Estimates, from a fitted model

Columns: ML-estimated formation enthalpy [eV/atom]; ML-estimated Young's modulus [GPa]; ML-estimated fusion temperature [kelvin]
PrAl3H12 is -0.17 61 722
Au2Sn (No. 139) is -0.11 70 835
Ba2Cu is -0.05 15.3 765
Na6CuO4 is -1.43 72 1202
K4In3AuBr16 is -1.25 14.1 607
AlHg is -0.06 39.1 585
Tl6Te9Au2Se3 is -0.16 30.9 732
As4Sn7 is -0.11 77 645
Ti0.4I0.6H1.5 is -0.36 27.5 594
Sr7Pb2 (No. 65) is -0.42 25.0 1166
In3Fe2P5 is -0.30 110 1178
BGe2 is 0.06 164 958
Rb5Hf4Cl21 (P21) is -2.25 18.5 882
Gd3Cu4 is -0.23 58 1027
CdCo3Ir is 0.04 175 1369
ScCr is -0.01 97 1615
Ca4OH6 is -1.11 92 1389
Tm4O3N2 (No. 12) is -3.10 201 2304
Ca4MnSiH2O9 is -2.73 127 1562
PdGe3 is -0.22 113 820
Ag3Zn(ErO2)5 is -2.76 118 1770
CaSb0.57Bi0.2835P1.0665 is -0.79 66 1203
CdAgSI is -0.49 26.8 946
Ca22Ce3 is -0.04 21.7 977